Machine-learning estimates, not calculations

Task: estimate the ML-predicted r2SCAN+rVV10 result for Fm-3m Au(110) on P63/mcm Sc5Si3(0001).
Answer: interface separation energy 3.99 J/m^2

Q: What does ML-predicted r2SCAN+rVV10 give for a BaAg$_{2}$ (011) [Imma]/SmRh (100) [Pm$\bar{3}$m] junction?
A: The interface separation energy is 2.06 J/m^2.

Q: What does ML-predicted r2SCAN+rVV10 give for a Cs (100) [Im$\bar{3}$m]/AlSb (100) [F$\bar{4}$3m] junction (remark: this method failed a lab check: work of separation)?
A: The interface separation energy is 1.27 J/m^2.

Task: estimate the ML-predicted r2SCAN+rVV10 result for an Er (10$\bar{1}$1) [P6$_{3}$/mmc]/Pt (100) [Fm$\bar{3}$m] junction.
Answer: interface separation energy 5.58 J/m^2